Please note that all values here are machine-learned estimates of the indicated method's results, not actual calculations or measurements. Some random noise has been added.

Estimated segregation energy (minimum dopant energy over interface sites minus its energy within the semiconductor) for one Mo atom in an interstitial position at the interface of germanium(110) with an overlayer of ruthenium (hcp) (remark: an idealized interface) (surrogate DFT-r2SCAN): -3.7 eV.
The surrogate DFT-r2SCAN result for the segregation energy (energy change on moving the dopant from inside the semiconductor to its most stable interface site) of an interstitial Na atom at the boundary between silicon(111) and a film of niobium digermanide (CrSi2 type) (remark: an idealized interface) is -1.5 eV.
The table lists the surrogate DFT-r2SCAN dopant segregation energy (positive if the dopant prefers the semiconductor interior to every interface site) for nickel on silicon(001) with substitutional In on the Si site at the interface (remark: an idealized interface) as about -2.40 eV.
If you need the pairing energy for neutral defects (positive if bound) for a pair made of substitutional fluorine and substitutional hafnium in diamond-cubic Ge (Fd-3m), surrogate DFT-HSE06 gives 2.48 eV.
Method: surrogate r2SCAN+rVV10; property: interfacial work of separation; structure: a layer of titanium nitride (001) on a substrate of CrB-structured vanadium monoboride (111) with 2.9e14 atoms/cm² of F sandwiched between them (remark: this method has passed no lab check, and failed one on pairs that react); value: 1.26 J/m².
With exchange and correlation described by surrogate DFT-HSE06, the association energy (neutral defects, positive = bound) for the Al–As complex (Al_Cd–As_Cd) in zinc-blende cadmium telluride is 0.4 eV.
Next is an interstitial F atom at the interface between Nb3Ga and silicon(111) (remark: an idealized interface), where surrogate DFT-r2SCAN puts the segregation energy (negative when the best interface site is more stable than a site inside the semiconductor) at about -2.0 eV.
The surrogate DFT-HSE06 value of the binding energy for neutral pair from neutral constituents (energy released on pairing) for interstitial Cr next to interstitial Na in wurtzite ZnO (P63mc) is about 1.2 eV.
The surrogate DFT-HSE06 value of the binding energy for neutral pair from neutral constituents (energy cost of separating the pair) for the Br–Ru complex (Br_{O}–Ru_{i}) in θ-alumina (C2/m) is about 0.2 eV.
For an interstitial W atom where tungsten digermanide (MoSi2 type) meets silicon(001) (remark: an idealized interface), the segregation energy (energy change on moving the dopant from inside the semiconductor to its most stable interface site) expected from surrogate DFT-r2SCAN is -2.7 eV.
Using surrogate DFT-r2SCAN, we find that the segregation energy (best interface site versus semiconductor bulk, negative values favour pile-up) for Mg occupying one Si site at the silicon(111) face beneath a layer of Hf5Si3 (remark: an idealized interface) is -2.3 eV.
Q: What is the surrogate r2SCAN+rVV10 interfacial work of separation for matlockite-structured bismuth oxychloride (001) coated with platinum(001), with Cl at a dose of 2.6e14 cm^-2 at the boundary (remark: this method failed a lab check: a work of adhesion's change between two substrates)? A: 0.4 J/m².
For the cobalt(0001)/Pt-terminated delafossite-structured PtCoO2(0001) junction incorporating Zr at an areal density of 10.4 nm^-2 (remark: this method has passed no lab check, and failed one on pairs that react), the impurity-modified work of separation at the surrogate r2SCAN+rVV10 level of theory is 5.2 J/m².
Result for a vacancy of Si next to Br on Si's site in zinc-blende SiGe (F-43m, an ordered alloy), surrogate DFT-HSE06 level, association energy (positive if bound) for neutral defects: about 2.8 eV.
